Calculated results with some random noise added

crystal & symmetry & case & theory & remark & result \\
\hline
HfO2 & Pca21 & complex of a Ti_Hf substitution and an O_i interstitial & approximate HSE06 & - & position of the -2/-3 level above the VBM 3.87 eV \\
alpha-Al2O3 & R-3c & C on O's site next to Hf on Al's site & approximate HSE06 & - & binding energy associated with C_O(-1) + Hf_Al(+1) → C_O–Hf_Al(0) 1.09 eV \\
w-AlN & - & Ti_Al-H_i complex & approximate HSE06 & - & thermodynamic +2/0 level above the valence band 2.16 eV \\
germanium & - & nearest-neighbor pair of Sn at a Ge site and a C_Ge substitution & approximate HSE06 & - & association energy for C_Ge(0) + Sn_Ge(0) → C_Ge–Sn_Ge(0) 0.27 eV \\
SiC & - & interstitial Zr atoms, q = +4, 3C & approximate r2SCAN & In r2SCAN a form with the displaced host atom further from the guest, or the host further rearranged, lies up to 0.5 eV below the lowest compact form & migration energy (in all three dimensions) 3.48 eV \\
silicon & - & complex of an Al_Si substitution and Ge substituting for Si & approximate HSE06 & - & binding energy with the Fermi level at the conduction band's bottom -0.01 eV \\
monoclinic ZrO2 & P21/c & interstitial O beside Hf substituting for Zr & approximate HSE06 & - & binding energy (positive if they attract) (Hf_Zr(0) + O_i(0) → Hf_Zr–O_i(0)) -0.09 eV \\
ZnO & P63mc & interstitial cobalt diffusion, wurtzite, charge +2, unpaired electrons: 3 & approximate HSE06 & - & rate-limiting migration barrier (within the (0 0 1) plane) 1.03 eV \\